Surrogate-model predictions

[ML-estimated HSE06] wurtzite ZnO in P63mc, Na substituting for Zn beside Fe replacing a Zn atom: fixed-charge binding energy for Fe_Zn(0) + Na_Zn(-1) → Fe_Zn–Na_Zn(-1) = 0.08 eV
[ML-predicted r2SCAN] GeO2 in P42/mnm, interstitial indium diffusion, rutile, charge +3: migration barrier = 0.54 eV
[surrogate r2SCAN] fluorite CaF2, substitutional Nb on the Ca sublattice diffusing with a Ca vacancy in the +1 charge state: migration barrier = 2.9 eV
[ML-predicted HSE06] 2H-WS2, single Mn atom replacing W in the first coordination shell of Li on the W sublattice: binding energy of the neutral pair = 1.15 eV
[ML-estimated HSE06] InGaZnO4 in P2/m, substitutional magnesium on the zinc sublattice paired with interstitial manganese, an ordered alloy: binding energy of the +2 complex = 0 eV
[ML-predicted HSE06] germanium, first-neighbour pair formed by one Li atom in an interstitial position and a single Te atom replacing Ge: binding energy (positive if they attract) (Te_Ge(+2) + Li_i(+1) + 2 e⁻ → Te_Ge–Li_i(+1)) = 0.06 eV
[estimated HSE06] wurtzite GaN in P63mc, copper on the gallium site next to silicon on the gallium site (remark: shallow levels aren't counted): +1/0 ionization level above the VBM = 0.28 eV
[ML-estimated HSE06] monoclinic HfO2 in P21/c, Lu on Hf's site next to Mg on Hf's site (remark: shallow levels aren't counted): transition level above valence band (+1/0) = 0.51 eV
[ML-estimated HSE06] wurtzite AlN in P63mc, vacancy on the N site paired with a Na_i interstitial (remark: shallow levels aren't counted): ε(+1/0) − E_V = 3.63 eV
[ML-predicted HSE06] h-BN in P63/mmc, Al-on-B substitution in the first coordination shell of the F_N substitutional defect (remark: shallow levels aren't counted): +1/0 thermodynamic level (from VBM) = 2.59 eV
[surrogate HSE06] β-Ga2O3, nearest-neighbour configuration of the Co_i defect and Cl substituting for O: binding energy (positive if they attract) (Fermi level at the conduction band's bottom) = -0.52 eV
[ML-estimated HSE06] cubic InP in F-43m, N on P's site next to a vacancy of P: binding energy for E_F pinned at the valence band's top = 0.13 eV